Estimated by a model fitted to DFT

| Formula | Theory | Ideal work of separation (W_sep) [J m-2] |
|---|---|---|
| YIr2 (110) (Fd-3m)/Sc3InN (110) (Pm-3m) interface | ML-predicted r²SCAN+rVV10 | 3.54 |